formula & symmetry & theory & magnetization M [μ_B/atom] \\
\hline
Np₂WO₆ & P4₂/mnm, tetragonal & ML-hybrid DFT (HSE06) & 0.671 \\